ML estimates for materials that may not exist (not simulated directly).

We ran ML-r2SCAN on Ti3PtAuC2 (P2/m) and found that its formation energy from the elements is -0.83 eV per atom.
When Hf₃MgMn₂ (Pmn2₁) is calculated with ML-r2SCAN, the formation energy from the elements is 0.01 eV per atom.
When the α-Al(111)/cubic GaAs(111)B interface is calculated with ML-r2SCAN+rVV10 with HSE06 band edges (remark: this method failed a lab check), the n-type SBH is 0.92 eV.
We ran ML-r2SCAN on the (-111) surface of Li3Ni5O10 (P1) and found that its ionization energy is 5.40 eV.
We ran ML-r2SCAN+rVV10 with HSE06 band edges on cubic SrO(100) grown on orthorhombic CoAsS(010) and found that its ΔEv (film relative to the substrate) is 0.29 eV.
When Nb on U's site in Rb2UO4 (I4/mmm) (in the growth that favours it most) is calculated with ML-r2SCAN with HSE06 band edges (remark: further charges may be stable), the formation energy (EF = Eg/2) is 1.58 eV.
When Ti₃Rh₅ in contact with GaN(000-1) is calculated with ML-r2SCAN, the specific interface energy γi is 1.68 J/m².
We ran ML-r2SCAN+rVV10 on Ba₂OClF (P3m1) and found that its me* is 0.59 mₑ.
We ran ML-r2SCAN+rVV10 with HSE06 band edges on the rutile-type IrO₂(100)/tetragonal Ba₃TiS₅(001) interface (remark: this method failed a lab check) and found that its n-type SBH is 1.38 eV.
We ran ML-r2SCAN on Hf₂Cd₄SeO₇ (P2₁/m) (remark: without LO-TO splitting) and found that its highest Γ-point phonon frequency is 699 cm⁻¹.
We ran ML-HSE06 on CaAs (C2/m) and found that its estimated E_gap is 0.15 eV.
We ran ML-r2SCAN with HSE06's shift on amorphous La38Nb34Zr28 oxynitride with 35% N (remark: a learned potential made the glass; this method failed a lab check) and found that its estimated Tauc bandgap Eg is 3.32 eV.
We ran ML-r2SCAN with HSE06 band edges on PtSn₄ in contact with 6H-SiC(000-1) (remark: this method failed a lab check) and found that its n-type SBH is 2.08 eV.
We ran ML-r2SCAN+U on InCrAsO₆ (P4₂nm) and found that its estimated E_gap is 0.38 eV.
When SrMoO₄(001) covered by Al₃Sc(111) is calculated with ML-r2SCAN+rVV10 with HSE06 band edges, the n-type SBH is 0.62 eV.
When P on La's site in LaSiP3 (C2) is calculated with ML-HSE06 (remark: further charges may be stable), the (+/0) thermodynamic transition level above the valence band edge is 0.49 eV.
When AgScHfS₄ (Imma) is calculated with ML-HSE06, the clamped-ion dielectric permittivity ε(∞) is 6.75.
When a-Mg₀.₅₆Co₀.₃₆Ta₀.₀₈ is calculated with ML-r2SCAN (remark: a learned potential made the glass), the mass per unit volume is 4.67 g cm⁻³.
We ran ML-HSE06 on Ni₂Rh₃Pt (P4/mmm) and found that its estimated E_gap is 0.00 eV.
We ran ML-r2SCAN+rVV10 with HSE06 band edges on zircon GdVO₄(100) grown on rhombohedral KLaO₂(0001) (remark: 4f levels left out) and found that its ΔEv (film relative to the substrate) is -3.60 eV.
We ran ML-r2SCAN+rVV10 on Mg7Zn8AlOF31 (Cmm2) and found that its me* is 0.54 mₑ.
When Sc6WO12 (R-3) is calculated with ML-r2SCAN, the hole effective mass is 3.3 mₑ.
When the (103) surface of V7O13 (P-1) is calculated with ML-r2SCAN, the workfunction is 5.11 eV.
When CaYNi₂Ge₄ (Amm2) is calculated with ML-r2SCAN, the formation energy from the elements is -0.66 eV per atom.
When the Mn–Si antisite pair in HfMnSi₂ (Immm) (charge: 0) is calculated with ML-r2SCAN, the formation energy of a close antisite pair is 2.20 eV.
When the Ir₃Tc–a-SiO₂ interface is calculated with ML-r2SCAN (remark: a learned potential made the glass), the unrelaxed work of separation is 0.76 J/m².
When the (40-1) face of Ag₂₄AsP₇Se₃₂ (Cm) is calculated with ML-r2SCAN, the ionization energy is 5.31 eV.
We ran ML-HSE06 on K4Ag2Se (I-42d) and found that its estimated E_gap is 1.60 eV.
We ran ML-r2SCAN on a learned potential's paths on Ca migration by the vacancy mechanism in CaSnO3 (Imma) (charge: 2, path: the easiest) and found that its diffusion barrier is 2.62 eV.
When TiSe in contact with Ge(110) is calculated with ML-r2SCAN, the specific interface energy γi is 0.93 J/m².
When LaAgSb₂ (P4/nmm) is calculated with ML-r2SCAN, the orientation-averaged linear expansion coefficient α(300 K) is 15.4 10⁻⁶/K.
When the Al–Sr antisite pair in Sr₃AlSb₃ (Cmce) (charge: 0) is calculated with ML-r2SCAN+rVV10, the formation energy of a close antisite pair is 3.13 eV.